Machine-learning estimates, not calculations

monoclinic ZrO2 (P21/c), extra F atom between lattice sites paired with Lu on the Zr sublattice at nearest-neighbour distance; ML-predicted HSE06; Fermi-level-dependent binding energy at mid-gap: 0.11 eV
hexagonal La2O3, substitutional nitrogen on the oxygen sublattice next to a nitrogen atom at an interstitial site; estimated HSE06; binding energy (positive if they attract) (N_O(-1) + N_i(-1) → N_O–N_i(-2)): 0 eV
zinc-blende SiGe, one Hf atom in place of a host Si atom immediately neighbouring a vacancy on the Ge sublattice, an ordered alloy; ML-predicted HSE06; binding energy (positive if they attract) (Fermi level at the valence band's top): 1.19 eV
wurtzite ZnO, complex of an interstitial vanadium atom and an interstitial F atom; ML-HSE06 (remark: shallow levels aren't counted); (+2/+1) double donor level above the valence band: 1.68 eV
HfZrO4 (Pc), Ta at a site normally held by Zr adjacent to Ta at a site normally held by Hf, an ordered alloy; estimated HSE06; charge-neutral pair binding energy: 0.37 eV
c-In2O3, C on In's site next to Mo on In's site; ML-estimated HSE06; binding energy in the neutral charge state: 0.74 eV
cubic CaF2, interstitial C atom directly beside Re substituting for Ca; estimated HSE06; reaction energy gain for Re_Ca(+1) + C_i(-1) → Re_Ca–C_i(0): 2.49 eV
monoclinic HfO2 (P21/c), complex of silver substituting for hafnium and a strontium atom occupying a hafnium site; ML-HSE06; fixed-charge binding energy for Ag_Hf(-1) + Sr_Hf(-2) → Ag_Hf–Sr_Hf(-3): 0.49 eV
4H-SiC, Ge_Si-Sc_C complex; ML-predicted HSE06 (remark: shallow levels aren't counted); ε(0/-1) − E_V: 1.75 eV
Si2N2O (Cmc21), Ba replacing a Si atom paired with substitutional P on the O sublattice; surrogate HSE06; binding energy of the -3 complex: -1.07 eV
cuprite Cu2O, B(i) [+3]; surrogate r2SCAN; migration barrier: 1.03 eV
cubic BN, Fe_B-Ga_B pair; surrogate HSE06; binding energy (attraction positive) for Fe_B(-1) + Ga_B(0) → Fe_B–Ga_B(-1): 0.08 eV
alpha-quartz SiO2, Ga in place of one O atom next to Se in place of one O atom; surrogate HSE06 (remark: shallow levels aren't counted); energy of the +1/0 transition above the valence band top: 3.83 eV
ZB InP, complex of a W atom occupying an In site and a Be interstitial; ML-estimated HSE06; reaction energy gain for W_In(+1) + Be_i(+2) → W_In–Be_i(+3): -0.29 eV
rutile SnO2 (P42/mnm), As on O's site next to La on Sn's site; ML-estimated HSE06 (remark: shallow levels aren't counted); (0/-1) level measured from the valence band maximum: 2.44 eV
ZrSiO4 (I41/amd), complex of magnesium substituting for silicon and tin on the zirconium site; surrogate HSE06; binding energy of the pair in charge state +1: 0.48 eV
WS2, Ta on interstitial sites [+1], bulk 2H; ML-r2SCAN; rate-limiting migration barrier: 1.47 eV
cubic diamond (C), Al occupying one C site adjacent to Li substituting for C; estimated HSE06 (remark: shallow levels aren't counted); 0/-1 charge-state transition energy above the VBM: 2.01 eV
bixbyite Sc2O3, complex of a P atom occupying a Sc site and interstitial H; ML-HSE06; pair binding energy for a Fermi level at the conduction band's bottom: 0.5 eV
diamond cubic Si (Fd-3m), As on Si's site next to Ge on Si's site; surrogate HSE06; energy gain upon As_Si(+1) + Ge_Si(0) → As_Si–Ge_Si(+1): -0.01 eV
alpha-Al2O3, 1NN complex of substitutional Mo on the Al site with Sr on the Al sublattice; ML-estimated HSE06; Fermi-level-dependent binding energy at the conduction band's bottom: -0.45 eV
Ge-I, Te on Ge's site next to a vacancy of Ge; surrogate HSE06 (remark: shallow levels aren't counted); (+1/0) level measured from the valence band maximum: 0.02 eV
hexagonal germanium dioxide, complex of Zn on the Ge site and the vanadium interstitial; ML-predicted HSE06 (remark: shallow levels aren't counted); transition level above valence band (+1/0): 1.95 eV
hafnon (HfSiO4), Sc at a Si site paired with interstitial H; ML-HSE06 (remark: shallow levels aren't counted); transition level above valence band (0/-2): 5.18 eV